Estimates for ideal, clean interfaces

BaS(100)/BaMg$_2$As$_2$(10-11) was studied in estimated r²SCAN+rVV10, where its work of interfacial separation equals 0.77 J/m^2. F-43m NbFeSb(110) on P63mc GaN(11-20) was studied in estimated r²SCAN+rVV10, where its work of interfacial separation equals 1.86 J/m^2. Within estimated r²SCAN+rVV10, I41/amd Zr9S2(001) on Pm-3n V3Si(100) is found to have a work of interfacial separation of 3.96 J/m^2. BiSe$_2$(100)/cubic CdSe(110) was studied in estimated r²SCAN+rVV10, where its work of interfacial separation equals 0.77 J/m^2. Within estimated r²SCAN+rVV10, Rh(111)/KLaTe$_2$(0001) (remark: this method failed a lab check: work of separation) is found to have a work of interfacial separation of 0.39 J/m^2. CuInSe$_2$(110)/CuBr(110) was studied in estimated r²SCAN+rVV10, where its work of interfacial separation equals 0.67 J/m^2. Nb(111)/SnSe(100) [Pnma] was studied in estimated r²SCAN+rVV10 (remark: this method failed a lab check: work of separation), where its work of interfacial separation equals 2.66 J/m^2. NbBO$_4$(100)/Ba$_4$Ta$_2$O$_9$(0001) was studied in estimated r²SCAN+rVV10, where its work of interfacial separation equals 0.59 J/m^2. RhTe(10-11)/CuSe$_2$(010) was studied in estimated r²SCAN+rVV10, where its work of interfacial separation equals 1.21 J/m^2. LaPb$_3$(100)/ZrN(100) was studied in estimated r²SCAN+rVV10, where its work of interfacial separation equals 1.31 J/m^2. Within estimated r²SCAN+rVV10, YbIn(111)/TiIr$_3$(111) is found to have a work of interfacial separation of 3.39 J/m^2. Within estimated r²SCAN+rVV10, P-62m Pd2Si(0001) on P4/mmm MnPt(101) is found to have a work of interfacial separation of 3.05 J/m^2. TaRu(101)/Pd$_{16}$S$_7$(110) was studied in estimated r²SCAN+rVV10, where its work of interfacial separation equals 3.96 J/m^2. B(10-11)/KErTe$_2$(10-14) was studied in estimated r²SCAN+rVV10, where its work of interfacial separation equals 1.62 J/m^2. Within estimated r²SCAN+rVV10, Ni$_3$Si(100)/SmRh(100) is found to have a work of interfacial separation of 4.62 J/m^2. Tm(0001)/TiGe$_2$(111) was studied in estimated r²SCAN+rVV10, where its work of interfacial separation equals 3.1 J/m^2. Within estimated r²SCAN+rVV10, Cmce P(010) on Fm-3m PbTe(110) is found to have a work of interfacial separation of 0.39 J/m^2. Within estimated r²SCAN+rVV10, TaIr$_3$(100)/YB$_2$(10-10) is found to have a work of interfacial separation of 6.28 J/m^2. Ba$_3$SiO$_5$(001)/CdO(100) was studied in estimated r²SCAN+rVV10, where its work of interfacial separation equals 0.7 J/m^2. Pnma MoO3(100) on Cmce BaSiN2(010) was studied in estimated r²SCAN+rVV10, where its work of interfacial separation equals 0.98 J/m^2. NaTmS$_2$(10-14)/Cu$_3$NbSe$_4$(100) was studied in estimated r²SCAN+rVV10, where its work of interfacial separation equals 0.83 J/m^2. SrBi$_2$Ta$_2$O$_9$(100)/SrMoO$_4$(001) was studied in estimated r²SCAN+rVV10, where its work of interfacial separation equals 1.19 J/m^2. Within estimated r²SCAN+rVV10, Li-terminated LiAlO$_2$(101) with an In(101) overlayer (remark: this method failed a lab check: a work of adhesion's change between two substrates) is found to have a work of separation (WoS) of 0.5 J/m^2. tetragonal MoO$_2$(101)/Co$_2$AlSi$_2$(01-11) was studied in estimated r²SCAN+rVV10, where its work of interfacial separation equals 2.11 J/m^2.